Formula, Symmetry, Case, Theory, Remark, Result
monolayer GeS on Al(111), -, -, ML-r²SCAN+rVV10 with HSE06 band edges, this method failed a lab check, Schottky barrier Φn 0.90 eV
Ba2CaMg3Sn4, "P-4m2, tetragonal", -, ML-DFT (r2SCAN), -, ωp 3.48 eV
Pd5Au6Bi, "P4/m, tetragonal", -, ML-DFT (r2SCAN), -, enthalpy of formation -0.11 eV/atom
1L bismuth oxybromide/palladium (111) interface, -, -, ML-r²SCAN+rVV10 with HSE06 band edges, this method failed a lab check, Schottky barrier Φn -0.18 eV
anti-CdI2-type tantalum hemicarbide (01−12) with a thallium (0001) overlayer, -, -, ML-r²SCAN+rVV10, this method failed a lab check, work of interfacial separation per unit area 2.10 J m⁻²
YPdAg2, I4/mmm, -, ML-DFT (r2SCAN), -, K0 103 GPa
NpP2S6, P42/m, -, ML-hybrid DFT (HSE06), -, high-frequency relative permittivity 5.25
La2V6GeS10, "P-3m1, trigonal", -, ML-DFT (r2SCAN), -, K0 77 GPa
RbLuO2 (0001) on a TbNiSb (110) substrate, -, -, ML-r²SCAN+rVV10 with HSE06 band edges, 4f levels left out, band offset VBM(RbLuO2) − VBM(TbNiSb) -0.38 eV
Zn2CrGa4Te2Se8, "C2/m, monoclinic", temperature: 300, ML-r²SCAN+rVV10, -, "average LTC at 300 K excluding isotope scattering, from r2SCAN Boltzmann transport calculations 3.6 W/m-K"
LaYB2N4, "R32, rhombohedral", (01-12) face, ML-DFT (r2SCAN), -, IP 3.20 eV
"La2Pd2O5 (100) on an indium phosphide (111)A substrate, coincidence cell 2", -, -, ML-r²SCAN+rVV10 with HSE06 band edges, -, band offset VBM(La2Pd2O5) − VBM(InP) -1.46 eV